Estimates for ideal, clean interfaces

hexagonal VP (10-10)/hexagonal Nb2GaC (0001) / estimated r2SCAN+rVV10 / work of separation 3.98 J/m²
tetragonal Zr5Te4 (100)/cubic Nb3Sn (100) / estimated r2SCAN+rVV10 / work of separation 1.48 J/m²
cubic ScNi2 (111)/cubic YPd3 (110) / estimated r2SCAN+rVV10 / work of separation 4.04 J/m²
tetragonal Ta2Si (112)/orthorhombic BiTi8O7 (010) / estimated r2SCAN+rVV10 / work of separation 2.79 J/m²
Fm-3m RbI(100) on P21/c HfO2(10-1) / estimated r2SCAN+rVV10 / work of separation 0.49 J/m²
cubic Mo (110)/tetragonal ZnSnP2 (110) / estimated r2SCAN+rVV10 (remark: this method failed a lab check: work of separation) / work of separation 3.04 J/m²
monoclinic LaTaO4 (001)/trigonal Ho2O2Se (01-11) / estimated r2SCAN+rVV10 / work of separation 1.14 J/m²
monoclinic CuAl (10-1)/orthorhombic CuTe (001) / estimated r2SCAN+rVV10 / work of separation 0.81 J/m²
hexagonal NbN (10-10)/cubic ThNiSn (100) / estimated r2SCAN+rVV10 (remark: this method failed a lab check: work of separation) / work of separation 2.32 J/m²
cubic Li2Se (110)/trigonal BaMg2Bi2 (0001) / estimated r2SCAN+rVV10 / work of separation 0.74 J/m²
cubic NbN (100)/orthorhombic Pd3S (001) / estimated r2SCAN+rVV10 / work of separation 2.06 J/m²
orthorhombic BiTaO4 (010)/rhombohedral CaPtF6 (01-12) / estimated r2SCAN+rVV10 / work of separation 0.27 J/m²
Pb (111)/TiAl-terminated antiperovskite-type Ti3AlN (111) / estimated r2SCAN+rVV10 (remark: this method has passed no lab check, and failed one on pairs that react) / work of separation 2.08 J/m²
orthorhombic Pt2Ge3 (100)/hexagonal PtSb (10-11) / estimated r2SCAN+rVV10 / work of separation 2.43 J/m²
Fm-3m Na2Se(110) on P-3m1 SnS2(0001) / estimated r2SCAN+rVV10 / work of separation 0.29 J/m²
cubic Nb3Sn (100)/cubic AlP (100) / estimated r2SCAN+rVV10 (remark: this method failed a lab check: work of separation) / work of separation 3.2 J/m²
monoclinic Cu2SnS3 (010)/cubic BeTe (110) / estimated r2SCAN+rVV10 / work of separation 1.33 J/m²
hexagonal Pt2Ge (11-21)/tetragonal Nb5Si3 (101) / estimated r2SCAN+rVV10 / work of separation 4.1 J/m²
Pm-3m SrMg(100) on Pnma LaAsTe(101) / estimated r2SCAN+rVV10 (remark: this method failed a lab check: work of separation) / work of separation 1.27 J/m²
W (100) [Im-3m]/tetragonal InGaSb2 (001) [zincblende (100)] / estimated r2SCAN+rVV10 (remark: this method failed a lab check: work of separation) / work of separation 3.16 J/m²
Pbcn Rh2O3(100) on I-4 ZnGa2S4(100) / estimated r2SCAN+rVV10 / work of separation 1.13 J/m²
Re (0001)/TaN (001) (rock salt type) / estimated r2SCAN+rVV10 (remark: this method has passed no lab check, and failed one on pairs that react) / work of separation 3.84 J/m²
F-43m SiGe(110) on Fm-3m K2O(110) / estimated r2SCAN+rVV10 / work of separation 1.49 J/m²
rhombohedral Mo3Te4 (10-11)/cubic LiTl (110) / estimated r2SCAN+rVV10 / work of separation 1.05 J/m²